Machine-learning estimates for known or invented materials (not first-principles results):

| crystal | space group | case | method | remark | result |
|---|---|---|---|---|---|
| Ca3Pt9Sn2 | Immm, No. 71 | - | ML-DFT (r2SCAN) | - | mean imaginary part of the interband dielectric function from 800 to 2500 nm 41 |
| KY2MnO5 | Immm | - | ML-hybrid DFT (HSE06) | - | estimated minimum direct band gap 2.7 eV |
| ordered Hg0.5Cd0.25Mg0.25S | I-42m, No. 121 | - | ML-DFT (r2SCAN) | - | R (below Eg) 0.18 |
| Mg3PdCo | Pmmm, No. 47 | - | ML-DFT (r2SCAN) | - | density of states at the Fermi level 0.30 per eV per atom |
| La2Sm14TlNi16Pb7 | Pca21 | - | ML-DFT (r2SCAN) | - | elastic constant C13 57 GPa |
| β-SrUO4 | - | at T = 300 K | ML-DFT (r2SCAN) | - | percentage of the inverse lifetime of heat-carrying phonons due to four-phonon collisions 15 |
| Co (0001) deposited on AlF3 (11−20) | - | - | ML-r2SCAN+rVV10 | this method failed a lab check | wetting angle 152 deg |
| Li2CdGeO4 | I-42m, No. 121 | - | ML-DFT (r2SCAN) | - | energy separation between the two highest valence bands 0.08 eV |
| KLaTe2 (10-11)/RbTmS2 (10-14) interface | - | - | ML-r2SCAN+rVV10 | - | interface dipole Δ 0.2 eV |
| Cu4GeP10 (11-20) surface | R3m, No. 160 | - | ML-DFT (r2SCAN) | - | average surface stress (fxx + fyy)/2 (positive in tension) 0.2 N/m |
| Y2Cu4Ga3Pd | P-4m2, No. 115 | - | ML-DFT (r2SCAN) | - | elastic constant C11 140 GPa |
| YAu3Al2 | Cmmm | - | ML-DFT (r2SCAN) | - | CIE 1976 lightness 76 |